Ti2Ni2Au [P4/mbm], (112) surface | ML-r2SCAN+rVV10 | work function φ: 4.22 eV
V3Fe2 [I4/mmm], (110) surface | ML-r2SCAN+rVV10 | work function φ: 4.67 eV